| Crystal | Theory | Remark | ΔE_form [eV per atom] |
|---|---|---|---|
| amorphous As40Si11Ga25Te24 | ML-r2SCAN+D3 | a learned potential made the glass | -0.15 |
| amorphous Sb75Al25 oxynitride with 24% N | ML-DFT (r2SCAN) | a learned potential made the glass | -1.62 |
| amorphous Sb89La8Y3 oxide | ML-DFT (r2SCAN) | a learned potential made the glass | -1.93 |
| a-(Al₂O₃)₀.₈₃₇(Sc₂O₃)₀.₀₈₇(MgO)₀.₀₇₇ | ML-DFT (r2SCAN) | a learned potential made the glass | -3.16 |
| a-Si₄Sb₁₇Se₄₉S₃₀ (at.%) | ML-r2SCAN+D3 | a learned potential made the glass | -0.07 |
| a-Sb₄₃Se₅₇ (at.%) | ML-r2SCAN+D3 | a learned potential made the glass | -0.17 |
| amorphous As77Ta17Sc6 oxide | ML-DFT (r2SCAN) | a learned potential made the glass | -2.13 |
| a-Ge₀.₆₂Sc₀.₃Al₀.₀₈O₁.₃₈₅N₀.₂₈₄ | ML-DFT (r2SCAN) | a learned potential made the glass | -2.29 |
| amorphous Ge45Si10Se24Te21 | ML-r2SCAN+D3 | a learned potential made the glass | -0.02 |
| amorphous As19Ge19Te45Sb17 | ML-r2SCAN+D3 | a learned potential made the glass | 0.05 |
| amorphous Ga74Mn24Ta2 oxynitride with 35% N | ML-DFT (r2SCAN) | a learned potential made the glass | -1.72 |
| amorphous Si55Al38Y7 oxide | ML-DFT (r2SCAN) | a learned potential made the glass | -3.04 |
| a-Sn₂₁Si₁₆As₁₆Te₄₇ (at.%) | ML-r2SCAN+D3 | a learned potential made the glass | -0.02 |
| a-(Al₂O₃)₀.₃₁₆(MgO)₀.₄₄₇(SiO₂)₀.₂₃₇ | ML-DFT (r2SCAN) | a learned potential made the glass | -3.01 |
| a-Sb₂₄Te₄₅S₃₁ (at.%) | ML-r2SCAN+D3 | a learned potential made the glass | -0.03 |
| a-(Al₂O₃)₀.₅₉(La₂O₃)₀.₃₄(Sc₂O₃)₀.₀₇ | ML-DFT (r2SCAN) | a learned potential made the glass | -3.37 |
| a-Al₁₇Ge₁₃Te₇₀ (at.%) | ML-r2SCAN+D3 | a learned potential made the glass | -0.09 |
| amorphous Si85Y9Sr6 oxynitride with 39% N | ML-DFT (r2SCAN) | a learned potential made the glass | -2.21 |
| amorphous Ge13Sb6Te48S33 | ML-r2SCAN+D3 | a learned potential made the glass | -0.05 |
| amorphous Si88Y8Ta4 oxynitride with 21% N | ML-DFT (r2SCAN) | a learned potential made the glass | -2.51 |
| a-Ga₁₉Ge₁₅Se₆₆ (at.%) | ML-r2SCAN+D3 | a learned potential made the glass | -0.35 |
| a-Al₀.₅Si₀.₄₂Ti₀.₀₈O₁.₀₀₆N₀.₄₉₆ | ML-DFT (r2SCAN) | a learned potential made the glass | -2.35 |
| a-Ga₂O₃–Sc₂O₃ (79 mol% Ga₂O₃, 21 mol% Sc₂O₃) | ML-DFT (r2SCAN) | a learned potential made the glass | -2.51 |
| amorphous As22Si13Te56Ge9 | ML-r2SCAN+D3 | a learned potential made the glass | 0.06 |